Machine-learning estimates, not calculations

| Compound | Case | Functional | Migration barrier [eV] |
|---|---|---|---|
| zinc-blende GaP | interstitial tantalum (Ta$_{i}$) diffusion, net charge +5 | ML-DFT (r2SCAN) | 2.62 |
| rhombohedral TaLiO$_3$ | diffusion of oxygen-site selenium via oxygen vacancies, doubly positive | ML-estimated DFT (r2SCAN) | 2.3 |
| rock-salt MgO | interstitial tellurium (Te$_{i}$) diffusion, net charge 0 | ML-estimated DFT (r2SCAN) | 0.79 |
| 4H-SiC | diffusion of silicon-site manganese via silicon vacancies, doubly positive | surrogate DFT (r2SCAN) | 5.16 |
| wurtzite ZnO | interstitial boron (B$_{i}$) diffusion, singly positive | estimated DFT (r2SCAN) | 1.13 |
| β-Ga$_2$O$_3$ | interstitial carbon (C$_{i}$) diffusion, doubly positive | ML-estimated DFT (r2SCAN) | 1.14 |
| wurtzite GaN | diffusion of gallium-site tantalum via gallium vacancies, singly negative | ML-DFT (r2SCAN) | 2.64 |
| zinc-blende GaAs | interstitial nickel (Ni$_{i}$) diffusion, doubly positive | ML-DFT (r2SCAN) | 0.6 |